Wherever a method is named below, the value is a machine-learned estimate of what it would give, not a calculation or measurement. Some random noise has been added.

The pairing energy (isolated defects minus complex) for neutral defects obtained with surrogate HSE06 hybrid DFT for a complex of a Co interstitial and a Na dopant on a Hf site (Co_i–Na_Hf) in ferroelectric orthorhombic hafnium dioxide is about 6.6 eV.
[surrogate HSE06 hybrid DFT] The binding energy (positive if they attract) (between neutral defects) for the Se(O)-Ag(i) complex in ZrHfO4 (#7, ordered arrangement of the alloy atoms) is 0.55 eV.
What does surrogate HSE06 hybrid DFT give for the binding energy (positive if they attract) (between neutral defects) of a pair made of B-site Hf and a Ta interstitial defect in zincblende boron nitride? 0.0 eV.
The short answer is that the surrogate HSE06 hybrid DFT complex binding energy (neutral pair from neutral constituents, energy released on pairing) for Ba on W's site next to interstitial Pt in 2H-WSe2 (P63/mmc) is 1.3 eV.
Method: surrogate HSE06 hybrid DFT; property: binding energy (positive if they attract) (between neutral defects); structure: a complex of arsenic at the titanium position and a hydrogen interstitial defect in rutile (TiO₂); value: 0.79 eV.
This section concerns a defect pair of nitrogen on the oxygen site and carbon on the oxygen site in MgO (magnesium oxide), whose binding energy of the complex for neutral defects (energy cost of separating the pair) in surrogate HSE06 hybrid DFT is -0.2 eV.
The surrogate HSE06 hybrid DFT functional places the binding energy of the complex (neutral defects, positive means attraction) for a vacancy of Ga next to Ru on Ga's site in zinc-blende GaSb (F-43m) at 0.30 eV.
In surrogate HSE06 hybrid DFT, the Eb for neutral pair from neutral constituents (positive means attraction) associated with a complex of a hydrogen-for-oxygen substitution and hafnium in an interstitial position (H(O)–Hfᵢ) in rock-salt magnesia is 3.5 eV.
The neutral-pair binding energy obtained with surrogate HSE06 hybrid DFT for a complex of substitutional zirconium on the Te site and an added hafnium atom on top of the layer at nearest-neighbour separation in ML MoTe2 is about 1.19 eV.
If surrogate HSE06 hybrid DFT is used for the Be(Si)-Cd(Si) complex in 3C-silicon carbide (#216), the resulting complex binding energy for neutral defects (isolated defects minus complex) is 1.0 eV.
Using surrogate HSE06 hybrid DFT, we find that the pairing energy for neutral pair from neutral constituents (energy released on pairing) for a Sb–S defect pair (Sb$_{O}$–S$_{i}$) in MgO is 1.1 eV.
In the surrogate HSE06 hybrid DFT description of an yttrium-on-boron substitution complexed with a chlorine-on-arsenic substitution in cubic BAs (F$\bar{4}$3m), the binding energy (positive if they attract) (between neutral defects) is about 2.4 eV.
The value we adopt for the surrogate HSE06 hybrid DFT binding energy Eb (energy cost of separating the pair) for neutral defects of the (Mo_Si + Nb_N) complex in sinoite (Si2N2O) is about 1.7 eV.
